Approximate values from a learned model for real and hypothetical materials.

At the ML-r2SCAN+rVV10 level, the Rh (100)–monolayer PdS₂ interface shows a Wad (unrelaxed) of 2.53 J m-2. At the ML-r2SCAN level, SrCoGe [P4/nmm] (remark: without LO-TO splitting) shows a maximum zone-center phonon frequency (no LO-TO splitting) of 245 cm⁻¹. According to ML-r2SCAN, Sr₂Zr₅Nb₃As₇ [Ima2] has a plasma energy of 2.27 eV. At the ML-r2SCAN+U and PBEsol+U level, NbO₂F [C2/c] shows a static dielectric constant κ of 47.5. According to ML-r2SCAN, Sr₅CaAlIn₂Sn₃ [F-43m] has a shear modulus of elasticity of 21.3 GPa. At the ML-r2SCAN+rVV10 with HSE06 band edges level, a film of cubic Ba₂MgWO₆ (110) on monoclinic YTaO₄ (001) shows a ΔEv (film relative to the substrate) of 0.40 eV. At the ML-HSE06 level, CsK(ClO₄)₂ [P2₁/m] shows an estimated VBM–CBM gap of 7.99 eV. According to ML-r2SCAN+rVV10, amorphous SiO₂-Bi₂O₃-La₂O₃ (22.6 mol% Bi₂O₃ and 14.4 mol% La₂O₃, balance SiO₂) (remark: a learned potential made the glass) has a mass per unit volume of 5.59 g cm⁻³. At the ML-r2SCAN level, Tm2Hf3Ta5TeC10 [C2/m] shows a bulk modulus of 230 GPa. According to ML-r2SCAN+rVV10 with HSE06 band edges, a film of TiO₂ (101) (I4₁/amd) on trigonal Si₃N₄ (10-10) has a ΔEv (film relative to the substrate) of -1.93 eV. According to ML-HSE06, Cr2SnSe4 [Cc] has an estimated VBM–CBM gap of 0.55 eV. At the ML-r2SCAN on a learned potential's paths level, Baᵢ diffusion in BaThO₃ [P1] (ion charge: 2, path: the easiest) shows a migration barrier of 0.52 eV. At the ML-r2SCAN+rVV10 level, a (310) slab of Ca₃Ga₂P₄ [C2/c] shows a surface formation energy of 0.81 J m-2. At the ML-r2SCAN+rVV10 level, Hf₆Mg₂PdPtN₂ [P6₃/mmc] shows an estimated VBM–CBM gap of 0.00 eV. According to ML-HSEsol, SrSn₁₆Mg₃₁ [P1] has an estimated VBM–CBM gap of 0.28 eV. According to ML-r2SCAN+rVV10, Tl₄WTeO₁₂ [P321] has an estimated VBM–CBM gap of 0.79 eV. At the ML-r2SCAN with HSE06 band edges level, V3Pt on CdSe(000-1) (remark: this method failed a lab check) shows a barrier height ΦBn of 0.23 eV. At the ML-r2SCAN+rVV10 level, a (001) slab of Sn₃AsN₃F₈ [C2/c] shows an ionization energy of 7.95 eV. At the ML-r2SCAN level, the (11-23) surface of Tb2AuGa3 [R-3m] shows a surface formation energy of 1.19 J m-2. According to ML-HSE06 + SOC, the AlAs/AlGaAs (37.5% Al) heterojunction on Si₀.₀₃Ge₀.₉₇(001) (remark: this method failed a lab check) has a ΔEv (first layer relative to the second layer) of -0.38 eV. According to ML-r2SCAN, a-HfO₂ with a crystalline Os₃NbN₄ overlayer (remark: a learned potential made the glass; this method failed a lab check) has a Φm,eff of 4.66 eV. At the ML-r2SCAN level, a (201) slab of Pd₂Cu₅Zn [Pbam] shows a surface formation energy of 1.51 J m-2. At the ML-r2SCAN level, amorphous Si₀.₆₁Mg₀.₂₁Ti₀.₁₈O₁.₄₂N₀.₂₅ (remark: a learned potential made the glass) shows an energy of formation per atom of -2.64 eV atom⁻¹. At the ML-r2SCAN+rVV10 level, amorphous Sn47Ge34In19 oxide (remark: a learned potential made the glass) shows a Young modulus of 104 GPa. According to ML-r2SCAN, La4FeAl [P-1] has a plasma energy of 1.79 eV. According to ML-r2SCAN+rVV10 with HSE06 band edges, the ZrSiS–monolayer WSe₂ interface (remark: this method failed a lab check) has a barrier height ΦBn of 1.35 eV. At the ML-r2SCAN+rVV10 with HSE06 band edges level, a film of cubic Ca₄Al₆O₁₃ (100) on cubic GaN (100) shows a ΔEv (film relative to the substrate) of -1.95 eV. At the ML-r2SCAN level, ZrNi₄Zn₈ [I4/mmm] shows a plasma energy of 4.22 eV. At the ML-HSE06 level, In on Cd's site in CdZn4Te5 [R3m] (remark: further charges may be stable) shows a (+/0) charge transition level above the VBM of 1.74 eV. According to ML-r2SCAN, ZrMo2 [P63/mmc] has a bulk modulus of 196 GPa. At the ML-r2SCAN level, a V₂Ga₅/Si (001) Schottky junction, with H segregation shows an interface energy E_int of 1.10 J m-2. At the ML-r2SCAN level, a-HfO₂ with a Pt₃Mg overlayer, with 2 O/nm² at the interface (remark: a learned potential made the glass; this method failed a lab check) shows a Φm,eff of 5.00 eV.